Estimates from a network trained on simulations (not calculations):

Calculations on MgGeO3(110) with a Cu2SnTe3(010) overlayer with ML-r2SCAN+rVV10 with HSE06 band edges (remark: this method failed a lab check) yield an n-type Schottky barrier of 0.8 eV.

Calculations on GdGaO3(001) with a LaS(100) overlayer with ML-r2SCAN+rVV10 with HSE06 band edges (remark: this method failed a lab check; 4f levels left out) yield an n-type Schottky barrier of 1.5 eV.

Calculations on Ca3SiO(001) with a NbP(101) overlayer with ML-r2SCAN+rVV10 with HSE06 band edges (remark: this method failed a lab check) yield an n-type Schottky barrier of 0.7 eV.

Calculations on ε-GaSe(0001) with a Pd(100) overlayer, coincidence cell 2 with ML-r2SCAN+rVV10 with HSE06 band edges (remark: this method failed a lab check) yield an n-type Schottky barrier of 0.8 eV.

With ML-r2SCAN+rVV10 with HSE06 band edges, we obtain for BAs(110) with a TiAl3(001) overlayer (remark: this method failed a lab check) an n-type Schottky barrier of 1.3 eV.

With ML-r2SCAN+rVV10 with HSE06 band edges, we obtain for Sb2S3(100) with a Zr2InN(10-10) overlayer (remark: this method failed a lab check) an n-type Schottky barrier of 0.5 eV.

With ML-r2SCAN+rVV10 with HSE06 band edges, we obtain for C2/m Nb2Se(100) on Cmcm KCuO2(110) (remark: this method failed a lab check) an n-type Schottky barrier of 0.5 eV.

Calculations on Ta2O5(100) with a Sn(100) overlayer with ML-r2SCAN+rVV10 with HSE06 band edges (remark: this method failed a lab check) yield an n-type Schottky barrier of 0.3 eV.

Calculations on Lu2WO6(001) with an Y4C5(010) overlayer with ML-r2SCAN+rVV10 with HSE06 band edges (remark: this method failed a lab check) yield an n-type Schottky barrier of 0.6 eV.

Calculations on P63/mmc Dy(10-10) on Fm-3m Xe(111) with ML-r2SCAN+rVV10 with HSE06 band edges (remark: this method failed a lab check; 4f levels left out) yield an n-type Schottky barrier of 1.7 eV.

Calculations on YNbO4(010) [P2/c] with a Ni3Se2(10-11) overlayer with ML-r2SCAN+rVV10 with HSE06 band edges (remark: this method failed a lab check) yield an n-type Schottky barrier of 0.9 eV.

Calculations on PtF4(010) with a Pd7Se2(100) overlayer with ML-r2SCAN+rVV10 with HSE06 band edges (remark: this method failed a lab check) yield an n-type Schottky barrier of 1.1 eV.

With ML-r2SCAN+rVV10 with HSE06 band edges, we obtain for CdF2(111) with an YGa2(10-11) overlayer (remark: this method failed a lab check) an n-type Schottky barrier of 0.1 eV.

Calculations on MgSb2O6(001) with a TaB2(10-12) overlayer with ML-r2SCAN+rVV10 with HSE06 band edges (remark: this method failed a lab check) yield an n-type Schottky barrier of 0.2 eV.

With ML-r2SCAN+rVV10 with HSE06 band edges, we obtain for Pm-3m LuMg(110) on Fd-3m Ge(111) (remark: this method failed a lab check) an n-type Schottky barrier of 0.5 eV.

With ML-r2SCAN+rVV10 with HSE06 band edges, we obtain for LuN(100) with an YP(100) overlayer (remark: this method failed a lab check) an n-type Schottky barrier of 0.3 eV.